Estimated by a model fitted to DFT

Task: estimate the ML-predicted r2SCAN result for P migration by the vacancy mechanism in Al2O3 (R-3c) (corundum, on O's site, paired with a vacancy of O, charge +1).
Answer: migration barrier 2.67 eV

Q: What does ML-estimated r2SCAN give for diffusing W interstitials, q = +2 in BeO (P63mc) (wurtzite)?
A: The long-range migration barrier is 2.4 eV.

Q: What does estimated HSE06 give for Ta(i) carrying total charge +3 in Si (diamond-cubic)?
A: The energy barrier for diffusion (excluding formation) is 1.97 eV.

Task: estimate the estimated r2SCAN result for the Sb interstitial in the -1 charge state in CaF2 (fluorite-type).
Answer: migration barrier 0.79 eV

Q: What does ML-r2SCAN give for Zn_i in the +1 charge state in HfSiO4 (zircon-type)?
A: The migration enthalpy is 0.15 eV.

Task: estimate the estimated HSE06 result for Pd migration by the interstitial mechanism in SnO2 (P42/mnm) (rutile, charge +1).
Answer: rate-limiting migration barrier 0.27 eV

Q: What does estimated r2SCAN give for S_i in the -2 charge state in crystalline InGaZnO4, with Ga and Zn ordered in rows?
A: The kinetic barrier to long-range diffusion is 1.26 eV.

Q: What does ML-predicted HSE06 give for substitutional Ni on the Ga sublattice diffusing with a Ga vacancy carrying total charge +4 in Ga2O3 (β-phase)?
A: The migration energy is 2.91 eV.

Q: What does ML-estimated r2SCAN give for diffusing Au interstitials in charge state -1 in rhombohedral YOF?
A: The diffusion barrier is 1.37 eV.

Q: What does surrogate r2SCAN give for the +1 state of Ta substituting Ga and migrating via a Ga vacancy in GaSb (zinc-blende)?
A: The energy barrier for diffusion (excluding formation) is 1.77 eV.

Q: What does ML-predicted HSE06 give for interstitial Au with charge 0 in HfO2 (polar orthorhombic)?
A: The rate-limiting migration barrier is 1.33 eV.

Task: estimate the estimated HSE06 result for interstitially diffusing Ge, q = 0 in SrTiO3 (tetragonal).
Answer: diffusion barrier 1.04 eV

Q: What does ML-predicted r2SCAN give for Si-site Hf with an adjacent Si vacancy in the 0 charge state in 4H-SiC?
A: The migration enthalpy is 5.07 eV.

Q: What does estimated r2SCAN give for La in interstitial configuration, q = +3 in Y3Al5O12 (Ia-3d) (garnet)?
A: The migration barrier is 1.6 eV.

Q: What does estimated HSE06 give for the interstitial Cr atom, q = +2 in SnO (tetragonal)?
A: The energy barrier for diffusion (excluding formation) is 0.74 eV.

Task: estimate the ML-estimated HSE06 result for Au_i(0) in BN (hexagonal).
Answer: long-range migration barrier 0.25 eV

Task: estimate the ML-r2SCAN result for Ga(i)^+3 in ZnTe (F-43m) (zinc-blende).
Answer: long-range migration barrier 1.08 eV

Q: What does ML-predicted r2SCAN give for Ru on interstitial sites with charge +1 in ZnS (F-43m) (zinc-blende)?
A: The migration energy is 0.81 eV.

Q: What does ML-estimated r2SCAN give for diffusing S interstitials in charge state -2 in rock-salt MgO?
A: The migration barrier is 1.86 eV.

Task: estimate the surrogate r2SCAN result for S_O–V_O pair with charge +2 in ZrSiO4 (zircon-type).
Answer: kinetic barrier to long-range diffusion 2.32 eV

Task: estimate the ML-predicted HSE06 result for interstitial hafnium diffusion in TiO2 (I41/amd) (anatase, charge +2).
Answer: migration barrier 1.78 eV

Q: What does estimated r2SCAN give for interstitial oxygen diffusion in InP (F-43m) (zinc-blende, charge -2)?
A: The rate-limiting migration barrier is 1.79 eV.

Q: What does estimated r2SCAN give for Te migration by the vacancy mechanism in Si3N4 (P63/m) (β-phase, on N's site, paired with a vacancy of N, charge -2)?
A: The migration energy is 5.09 eV.

Q: What does ML-estimated r2SCAN give for the +3 state of Au_i in LaAlO3 (rhombohedral)?
A: The kinetic barrier to long-range diffusion is 2.2 eV.

Q: What does estimated r2SCAN give for vacancy-assisted Cd on N sites (with V_N) in ZrN (Fm-3m) (rock-salt)?
A: The hopping barrier for long-range diffusion is 3.69 eV.

Q: What does ML-estimated r2SCAN give for Ge(i)^+4 in SiO2 (α-quartz)?
A: The migration barrier is 0.62 eV.

Q: What does surrogate r2SCAN give for O_int in Al (fcc)?
A: The migration barrier is 0.91 eV.

Task: estimate the ML-predicted r2SCAN result for lanthanum hopping via vacancies in Au (Fm-3m) (fcc, on Au's site, paired with a vacancy of Au).
Answer: long-range migration barrier 1.72 eV

Task: estimate the ML-estimated r2SCAN result for the interstitial B atom in charge state +1 in AlN (P63mc) (wurtzite).
Answer: migration enthalpy 1.19 eV

Q: What does ML-predicted r2SCAN give for interstitial Zr in charge state +1 in cuprite Cu2O?
A: The activation energy for migration is 0.9 eV.

Task: estimate the ML-estimated r2SCAN result for N(Si) diffusing via V(Si) in NiSi2 (fluorite-type).
Answer: rate-limiting migration barrier 1.71 eV

Q: What does surrogate r2SCAN give for Mo(C) diffusing via V(C) in the -1 charge state in C (diamond-cubic)?
A: The migration barrier is 8.2 eV.